Predictions of a model fitted to DFT for materials that may not exist:

ML-r2SCAN+rVV10 with HSE06 band edges run on single-layer HfS2/Cd(0001) interface (remark: this method failed a lab check) finished: Schottky barrier height for electrons = 0.23 eV
ML-r2SCAN+rVV10 with HSE06 band edges run on monolayer GaS on ZrC(100) (remark: this method failed a lab check) finished: Schottky barrier height for electrons = 0.35 eV
ML-r2SCAN+rVV10 with HSE06 band edges run on single-layer GaTe/NiSi2(110) interface (remark: this method failed a lab check) finished: Schottky barrier height for electrons = 0.86 eV
ML-r2SCAN+rVV10 with HSE06 band edges run on single-layer GeS/Ru(10-10) interface (remark: this method failed a lab check) finished: Schottky barrier height for electrons = 0.69 eV
ML-r2SCAN+rVV10 with HSE06 band edges run on single-layer BiOCl/TiSe2 interface (remark: this method failed a lab check) finished: Schottky barrier height for electrons = 0.79 eV
ML-r2SCAN+rVV10 with HSE06 band edges run on single-layer α-In2Se3 (tetrahedral In down)/Sb(0001) interface (remark: this method failed a lab check) finished: Schottky barrier height for electrons = 0.42 eV
ML-r2SCAN+rVV10 with HSE06 band edges run on single-layer MoS2/NbSe2 interface (remark: this method failed a lab check) finished: Schottky barrier height for electrons = 1.42 eV
ML-r2SCAN+rVV10 with HSE06 band edges run on single-layer ZrNCl/ZrSiTe interface (remark: this method failed a lab check) finished: Schottky barrier height for electrons = 0.34 eV
ML-r2SCAN+rVV10 with HSE06 band edges run on single-layer PtS2/AuAl2(111) interface (remark: this method failed a lab check) finished: Schottky barrier height for electrons = 1.02 eV
ML-r2SCAN+rVV10 with HSE06 band edges run on monolayer WSSe (S side down) on PdTe2 (remark: this method failed a lab check) finished: Schottky barrier height for electrons = 0.77 eV
ML-r2SCAN+rVV10 with HSE06 band edges run on single-layer PdS2/RhTe2 interface (remark: this method failed a lab check) finished: Schottky barrier height for electrons = 0.96 eV
ML-r2SCAN+rVV10 with HSE06 band edges run on single-layer SnSe/Sb(0001) interface (remark: this method failed a lab check) finished: Schottky barrier height for electrons = 0.89 eV
ML-r2SCAN+rVV10 with HSE06 band edges run on single-layer SnO/V(110) interface (remark: this method failed a lab check) finished: Schottky barrier height for electrons = 1.65 eV
ML-r2SCAN+rVV10 with HSE06 band edges run on monolayer Bi2Te3 on TiSe2 (remark: this method failed a lab check) finished: Schottky barrier height for electrons = 0.26 eV
ML-r2SCAN+rVV10 with HSE06 band edges run on single-layer WSSe (Se side down)/Pd(100) interface (remark: this method failed a lab check) finished: Schottky barrier height for electrons = 1.25 eV
ML-r2SCAN+rVV10 with HSE06 band edges run on single-layer MoSe2/Zr(0001) interface (remark: this method failed a lab check) finished: Schottky barrier height for electrons = 0.72 eV
ML-r2SCAN+rVV10 with HSE06 band edges run on single-layer SnSe2/Ca2N interface (remark: this method failed a lab check) finished: Schottky barrier height for electrons = 0.00 eV
ML-r2SCAN+rVV10 with HSE06 band edges run on single-layer MoSe2/Nb2CS2 interface (remark: this method failed a lab check) finished: Schottky barrier height for electrons = 1.64 eV
ML-r2SCAN+rVV10 with HSE06 band edges run on single-layer antimonene/Pt(110) interface (remark: this method failed a lab check) finished: Schottky barrier height for electrons = 0.96 eV
ML-r2SCAN+rVV10 with HSE06 band edges run on single-layer InSe/VSe2 interface (remark: this method failed a lab check) finished: Schottky barrier height for electrons = 1.05 eV
ML-r2SCAN+rVV10 with HSE06 band edges run on single-layer α-In2Se3 (tetrahedral In down)/Pd(110) interface (remark: this method failed a lab check) finished: Schottky barrier height for electrons = 0.51 eV
ML-r2SCAN+rVV10 with HSE06 band edges run on single-layer Bi2Te3/Ru(10-10) interface (remark: this method failed a lab check) finished: Schottky barrier height for electrons = -0.52 eV
ML-r2SCAN+rVV10 with HSE06 band edges run on monolayer HfSe2 on Tl(10-10) (remark: this method failed a lab check) finished: Schottky barrier height for electrons = 0.18 eV
ML-r2SCAN+rVV10 with HSE06 band edges run on single-layer MoSi2N4/HfTe2 interface (remark: this method failed a lab check) finished: Schottky barrier height for electrons = 1.24 eV